MoIrPt<sub>7</sub> (#42); ML-r2SCAN; imaginary part of the interband dielectric function at 3 eV 17.4